Estimates for ideal, clean interfaces

compound	functional	remark	W_sep [J m-2]
BaCu4S3 (021) with a LiC (011) overlayer	ML-r2SCAN+rVV10	-	1.02
Ca4P2O (101) with an AlB2 (10-12) overlayer	ML-r2SCAN+rVV10	this method failed a lab check: work of separation	1.22
AlF3 (0001) with a Ba2PCl (0001) overlayer	ML-r2SCAN+rVV10	-	0.67
HfSiO4 (110) with a ThP (100) overlayer	ML-r2SCAN+rVV10	this method failed a lab check: work of separation	0.85
CuGaS2 (110) with a Bi2Se3 (0001) overlayer	ML-r2SCAN+rVV10	-	0.29
P63/mmc CrSb(10-10) on P2/c LuTaO4(010)	ML-r2SCAN+rVV10	this method failed a lab check: work of separation	0.23
P4/nmm InBi(001) on R-3m BaTiF6(01-12)	ML-r2SCAN+rVV10	this method failed a lab check: work of separation	0.26
La2O2Te (103) with a SnTe (110) overlayer	ML-r2SCAN+rVV10	-	0.59
BaWO4 (101)–W (110) interface	ML-r2SCAN+rVV10	this method failed a lab check: a work of adhesion's change between two substrates	0.63
TlI (010) with a BAs (110) overlayer	ML-r2SCAN+rVV10	-	0.33
cubic GeTe (110) with a Ba3Nb2O8 (0001) overlayer	ML-r2SCAN+rVV10	-	0.34
Cu3PSe4 (110) with a ThSiO4 (110) overlayer	ML-r2SCAN+rVV10	-	0.55
Pd2Si (10−11)–Al (111) interface	ML-r2SCAN+rVV10	this method has passed no lab check, and failed one on pairs that react	2.71
Fm-3m Ca(100) on Pm-3m BaSnO3(100)	ML-r2SCAN+rVV10	this method failed a lab check: work of separation	3.39
B-ended TaB2 (0001)–Rh (111) interface	ML-r2SCAN+rVV10	this method has passed no lab check, and failed one on pairs that react	4.65
Mo3Al2C (100) with a HfN (100) overlayer	ML-r2SCAN+rVV10	-	3.53